Properties predicted by machine learning:

Compound	Space group	Theory	Result
Pb4Mn(SO4)2(OH)6	P-1, triclinic	ML-r²SCAN and HSE06	strongest infrared line's intensity 3137 km/mol
InAlTe3	Cc, monoclinic	an ML model of an independent-particle absorption spectrum (r²SCAN, shifted to HSE06's gap)	birefringence at 589 nm 0.26
Mg2BiAl	P63/mmc, hexagonal	ML-r2SCAN	interband ε2 (1.25 eV) 16.0
SrMnCu5Ge2Ir3Pd	I-4m2	ML-r2SCAN	permittivity at 633 nm (ε1) -2.3